Learned estimates of DFT results for known or invented materials:

| Crystal | Method | Remark | Reversible work per unit area to separate the interface into two free surfaces [J/m2] |
|---|---|---|---|
| RuAl(110) on YTaO4(010) (M′-fergusonite structure) | ML-r²SCAN+rVV10 | this method failed a lab check | 0.88 |
| RuAl(110) on GaN(10−10) (wurtzite structure) | ML-r²SCAN+rVV10 | this method failed a lab check | 2.40 |
| Ni (001) bonded to Mo-terminated Mo$_{3}$Si (001) (A15 type) | ML-r²SCAN+rVV10 | this method failed a lab check | 4.45 |
| Zr(0001) on VC(110) (rock salt structure) | ML-r²SCAN+rVV10 | this method failed a lab check | 5.38 |
| Al$_{3}$Sc (111) bonded to Sn-terminated CaSnO$_{3}$ (010) (orthorhombic perovskite type) | ML-r²SCAN+rVV10 | this method failed a lab check | 2.49 |
| Au (001) bonded to B-terminated HfB$_{2}$ (0001) (aluminium diboride type) | ML-r²SCAN+rVV10 | this method failed a lab check | 3.01 |
| Ca (111) bonded to BaO-terminated BaZrO$_{3}$ (001) (cubic perovskite type) | ML-r²SCAN+rVV10 | this method failed a lab check | 0.79 |
| Cr (110) bonded to LaOCl (001) (matlockite type) | ML-r²SCAN+rVV10 | this method failed a lab check | 0.74 |
| Ca (001) bonded to MgF$_{2}$ (101) (rutile type) | ML-r²SCAN+rVV10 | this method failed a lab check | 0.71 |
| V (110) bonded to Al-terminated Ti$_{2}$AlN (0001) (211 MAX type) | ML-r²SCAN+rVV10 | this method failed a lab check | 4.08 |
| V (110) bonded to Na$_{2}$O (111) (antifluorite type) | ML-r²SCAN+rVV10 | this method failed a lab check | 0.59 |
| Al$_{3}$Sc (111) bonded to N-terminated Ta$_{2}$N (11$\bar{2}$1) (ε-Fe2N type) | ML-r²SCAN+rVV10 | this method failed a lab check | 2.47 |
| Zn(0001) on IrO2(110) (rutile structure) | ML-r²SCAN+rVV10 | this method failed a lab check | 2.14 |
| Pt$_{3}$Sn (111) bonded to Y$_{2}$O$_{3}$ (110) (bixbyite type) | ML-r²SCAN+rVV10 | this method failed a lab check | 1.41 |
| Rh (111) bonded to Sc$_{2}$O$_{3}$ (110) (bixbyite type) | ML-r²SCAN+rVV10 | this method failed a lab check | 1.52 |
| TiAl (101) bonded to ZrC (110) (rock salt type) | ML-r²SCAN+rVV10 | this method failed a lab check | 4.28 |
| Ir (001) bonded to Mo$_{2}$C (101) (ζ-Fe2N type) | ML-r²SCAN+rVV10 | this method failed a lab check | 5.03 |
| V (110) bonded to Al-terminated Nb$_{2}$AlC (0001) (211 MAX type) | ML-r²SCAN+rVV10 | this method failed a lab check | 4.29 |
| Ir (001) bonded to S-terminated Ti$_{2}$SC (0001) (211 MAX type) | ML-r²SCAN+rVV10 | this method failed a lab check | 2.76 |
| Rh (111) bonded to CeO$_{2}$ (111) (fluorite type) | ML-r²SCAN+rVV10 | this method failed a lab check | 1.79 |
| Hf (0001) bonded to B-terminated VB$_{2}$ (0001) (aluminium diboride type) | ML-r²SCAN+rVV10 | this method failed a lab check | 5.99 |
| W(110) on Pd2Si(0001) (Fe2P structure) | ML-r²SCAN+rVV10 | this method failed a lab check | 3.84 |
| Ce (111) bonded to PtSi (210) (MnP type) | ML-r²SCAN+rVV10 | this method failed a lab check | 3.25 |
| Al (001) bonded to B$_{2}$O$_{3}$ (01$\bar{1}$1) (trigonal boria type) | ML-r²SCAN+rVV10 | this method failed a lab check | 0.19 |
| W (110) bonded to Ta$_{2}$O$_{5}$ (100) (B-type pentoxide type) | ML-r²SCAN+rVV10 | this method failed a lab check | 1.93 |
| Cu (001) bonded to Si$_{3}$N$_{4}$ (10$\bar{1}$0) (α-silicon nitride structure) | ML-r²SCAN+rVV10 | this method failed a lab check | 2.06 |
| CuAu (101) bonded to NiSi (210) (MnP type) | ML-r²SCAN+rVV10 | this method failed a lab check | 2.68 |
| Na (110) bonded to Ga$_{2}$O$_{3}$ (100) (β-gallia structure) | ML-r²SCAN+rVV10 | this method failed a lab check | 0.73 |
| RuAl (110) bonded to LaGaO$_{3}$ (010) (orthorhombic perovskite type) | ML-r²SCAN+rVV10 | this method failed a lab check | 2.41 |
| Cu (111) bonded to Pt$_{2}$Si (101) (ThH2 type) | ML-r²SCAN+rVV10 | this method failed a lab check | 2.87 |
| Cd (0001) bonded to HfO$_{2}$ (001) (tetragonal zirconia structure) | ML-r²SCAN+rVV10 | this method failed a lab check | 0.46 |
| W (110) bonded to TaN-terminated TaN (10$\bar{1}$1) (tungsten carbide structure) | ML-r²SCAN+rVV10 | this method failed a lab check | 4.39 |